formula, symmetry, case, method, remark, result
hexagonal molybdenum ditelluride (0001) covered by calcium oxide (100), -, -, ML-r2SCAN+rVV10 with HSE06 band edges, -, barrier height for holes going from CaO to MoTe2 -0.45 eV
rhombohedral ScZrTa3C5 (scandium zirconium tantalum carbide), R3m, -, ML-r²SCAN, -, formation energy from the elements -0.82 eV atom⁻¹
cubic K2Sr7S8 (potassium strontium sulfide), P213, -, ML-r2SCAN+rVV10, -, formation energy from the elements -2.23 eV atom⁻¹
monoclinic Pd13Ga5 intermetallic, C2/m, (100) surface, ML-r²SCAN, -, surface energy γ 1.50 J m-2
Im-3m Li(111) on Fm-3m Li2Te(111), -, -, ML-r2SCAN+rVV10 with HSE06 band edges, this method failed a lab check, barrier height ΦBn 0.43 eV
tetragonal Al12Si5Ir10Pt8Rh15, P4/mmm, (110) surface, ML-r²SCAN, -, work function Φ 4.88 eV
CdSe0.8125S0.1875/Mg0.875Hg0.125S heterostructure on a (001) GaAs substrate, -, -, ML-HSE06 with spin–orbit coupling, this method failed a lab check, barrier height for electrons going from CdS0.1875Se0.8125 to Hg0.125Mg0.875S 0.86 eV
hexagonal TlTbS2 (thallium terbium sulfide), P63/mmc, "interstitial sulfur diffusion, path: the easiest", ML-r2SCAN+rVV10 on a learned potential's paths, -, migration barrier Em 0.63 eV
LaSb5O12(10-14) deposited on Si2GeN4(100) [Aea2], -, -, ML-r2SCAN+rVV10, this method failed a lab check, W_sep 2.27 J m-2
trigonal Mg6Pd2Zn intermetallic, P-3m1, -, ML-r²SCAN, -, bulk modulus K 65 GPa
tetragonal Sb2CrGe2, P4/mbm, -, ML-r²SCAN, -, predicted band gap Eg 0.00 eV
amorphous Hf0.62Si0.28Ti0.1Ox, -, -, ML-r2SCAN+rVV10, a learned potential made the glass, formation energy per atom -3.45 eV atom⁻¹
monoclinic C12H12CuN2O6S, C2/c, -, ML-r2SCAN+rVV10, -, valence-band hole effective mass 12.8 mₑ
P63/mmc Co(0001) on F-43m AgI(111)B, -, -, ML-r2SCAN+rVV10 with HSE06 band edges, this method failed a lab check, barrier height ΦBn 0.96 eV
monoclinic KPb2MoF8 (potassium lead molybdenum fluoride), P2/m, -, ML-r2SCAN+U, -, valence-band hole effective mass 4.9 mₑ
amorphous Al0.6B0.2Zr0.15Nb0.05, -, -, ML-r²SCAN, a learned potential made the glass, mass per unit volume 4.19 g/cc
amorphous Fe47Co40Ta13, -, -, ML-r²SCAN, a learned potential made the glass, formation energy per atom 0.08 eV atom⁻¹
CuMg2GaSe4, I-42m, -, ML-r2SCAN+rVV10, -, rigidity modulus 21.4 GPa
tetragonal AgIn3P2Se2, P-4m2, phosphorus-site silicon, ML-DD-RSH-CAM, further charges may be stable, trap level Et − Ev (0/-1) 0.27 eV
rhombohedral BaSrCuZn intermetallic, R3m, (0001) surface, ML-r2SCAN+rVV10, -, work function Φ 2.67 eV
amorphous As39Ga28S33, -, -, ML-r2SCAN+rVV10, a learned potential made the glass, modulus of elasticity 42.5 GPa
triclinic Mn4SnTe8S4, P-1, -, ML-r2SCAN+rVV10, -, bulk modulus K 28.0 GPa
monoclinic CaSiO2, P21, (11-1) surface, ML-RPBE, -, DFT-RPBE adsorption energy E_ads of C 3.36 eV
triclinic MgPuO4 (magnesium plutonium oxide), P1, -, ML-r2SCAN+U, -, valence-band hole effective mass 5.6 mₑ